A fitted model's guesses for materials that may not exist

ML-r²SCAN+rVV10 with HSE06 band edges predicts that Ti(0001) on Ta2O5(110) (B-type pentoxide structure) has an electron barrier of 0.58 eV.
ML-r²SCAN+rVV10 with HSE06 band edges predicts that wolframite-type ZnWO₄(010) covered by CuAu(101) has an electron barrier of 0.89 eV.
ML-r²SCAN+rVV10 with HSE06 band edges gives lithium niobate-type LiNbO₃(112̄0) covered by Ce(001) an electron barrier of 0.56 eV.
ML-r²SCAN+rVV10 with HSE06 band edges gives La-terminated X1 oxyorthosilicate-type La₂SiO₅(010) covered by Ag(001) an electron barrier of 2.52 eV.
ML-r²SCAN+rVV10 with HSE06 band edges predicts that Fe(110) on Mg2SiO4(100) (olivine structure) has an electron barrier of 3.05 eV.
ML-r²SCAN+rVV10 with HSE06 band edges predicts that Bi(0001) on Li2O(110) (antifluorite structure) has an electron barrier of 4.28 eV.
ML-r²SCAN+rVV10 with HSE06 band edges gives GeO₂(0001) (quartz type) covered by Sn(100) an electron barrier of 0.28 eV.
ML-r²SCAN+rVV10 with HSE06 band edges predicts that spinel-type MgAl₂O₄(001) covered by Pt(111) has an electron barrier of 4.16 eV.